Approximate values from a learned model (not simulated directly):

Formula & Symmetry & Theory & m$_{e}$* [m_0] \\
\hline
CrIrF6 & R-3 & ML-r²SCAN+U & 3.0 \\
K4ThSe4O16 & I41/a & ML-DFT-r2SCAN & 0.75 \\
DyMoO$_{4}$Br & P$\bar{1}$ & ML-DFT-r2SCAN & 1.76 \\
LiZrRhGe & F-43m & ML-DFT-r2SCAN & 1.55 \\
K$_{2}$GeSe$_{4}$ & P2$_{1}$/c & ML-r²SCAN+rVV10 & 1.17 \\
C$_{15}$H$_{17}$BrO$_{3}$S & P$\bar{1}$ & ML-r²SCAN+rVV10 & 7.4 \\
CsTlAtF$_{3}$ & P1 & ML-r²SCAN+rVV10 & 0.51 \\
Rb4IrO4 & C2/m & ML-DFT-r2SCAN & 14.9 \\
ordered Au$_{2}$Te$_{0.0625}$S$_{0.9375}$ & P$\bar{4}$3m & ML-r²SCAN+rVV10 & 0.41 \\
C$_{10}$H$_{18}$RaN$_{2}$O$_{18}$ & C2/m & ML-r²SCAN+rVV10 & 6.5 \\
Rb$_{3}$Mn$_{20}$Zn$_{2}$O$_{40}$ & C2/m & ML-r²SCAN+U & 4.5 \\
K3Na3FeBr8 & R3m & ML-r²SCAN+rVV10 & 21.8 \\
KMnZrF7 & Cmcm & ML-r²SCAN+U & 18.4 \\
Hf$_{2}$RuPdBi$_{2}$ & I$\bar{4}$2d & ML-DFT-r2SCAN & 0.164 \\
Ag5(VO4)Se & P4/nmm & ML-DFT-r2SCAN & 0.73 \\
H$_{9}$C$_{12}$S$_{3}$N$_{8}$ & Imm2 & ML-r²SCAN+rVV10 & 6.0 \\
Rb$_{3}$Ag$_{5}$F$_{8}$ & R$\bar{3}$m & ML-DFT-r2SCAN & 0.54 \\
(H$_{3}$O)$_{4}$HfOsF$_{12}$ & R32 & ML-r²SCAN+rVV10 & 35 \\
RbPdIO$_{6}$ & P312 & ML-DFT-r2SCAN & 3.6 \\
Cs$_{2}$SF$_{7}$ & C2/c & ML-DFT-r2SCAN & 26.3 \\
Ti$_{4}$Zn$_{2}$Si$_{3}$O$_{11}$(SO$_{4}$) & P2$_{1}$ & ML-DFT-r2SCAN & 10.7 \\
Sr2YBiSe6 & P21/c & ML-r²SCAN+rVV10 & 0.39 \\
Ta$_{5}$O$_{12}$F & Pmma & ML-DFT-r2SCAN & 0.65 \\
Sr$_{2}$InGaSe$_{5}$ & Cmc2$_{1}$ & ML-r²SCAN+rVV10 & 0.276 \\
FrRhF4 & C2/c & ML-DFT-r2SCAN & 3.3 \\
Cu2GeAs3SN2 & P-1 & ML-r²SCAN+rVV10 & 0.62 \\
Ti2Ge3SiF18 & P-1 & ML-DFT-r2SCAN & 26.8 \\
CuCr(PO4)2 & P21/m & ML-r²SCAN+U & 5.2 \\
BaGeN2 & I-42d & ML-DFT-r2SCAN & 0.43 \\
SrMgSc4S8 & P63/mmc & ML-r²SCAN+rVV10 & 0.85 \\
C7TiO16 & P1 & ML-DFT-r2SCAN & 15.5 \\
NaSnSbTe3 & P3m1 & ML-r²SCAN+rVV10 & 0.213 \\